Estimates, from a fitted model

ML-estimated E_g [eV]
nickel lead chloride (Ni3PbCl8) is 3.1
LaNO3.6S0.4 is 4.4
Sr2Y0.99Yb0.01TaO6 is 4.7
Ca2ClH7La is 3.5
CaWS4 is 2.2
Tl2S3 is 1.7
lithium cadmium antimonide (LiCdSb) is 0.62
rubidium gadolinium silver selenide (RbGd2AgSe4) is 1.8
Cs2Zn(SeS3)2 is 2.4
Cs3Cr2Sb3S12 is 1.5
copper gallium indium selenide (CuGa0.9In0.1Se2) is 1.6
cesium tin indium iodide (Cs2Sn0.97In0.03I5.95) is 1.3
lithium magnesium germanide (Li2MgGe) is 0.9
hafnium strontium fluoride (HfSr3F10) is 9.3
Cu0.88Ag0.1InTe1.94S0.06 is 0.9
intermetallic Ca3.2Gd0.8Bi3 is 0.30
sodium aluminum tin sulfide (NaAlSnS4) is 2.9
HfMnF6 is 6.2
CrAs3O6 is 2.3
CsSr2Nb3Se10 is 1.1
FeSbSe3 is 0.61
Ge4Sb3 is 0.56
MgInGaTe4 is 1.7
Bi2CoSeO6 is 2.6
barium yttrium lanthanum oxide (Ba3YLa3O9) is 4.9
potassium strontium lead sulfide (K2SrPbS4) is 2.4
mercury tin sulfide (Hg2SnS4) is 1.9
K8SiSb4 is 1.0
Ba0.75Eu0.25Sb2S4 is 1.4
Ti2Mn13Al4Sb2O28 is 2.9
germanium antimonide is 0.63
Co0.78Ni0.22Sb3 is 0.17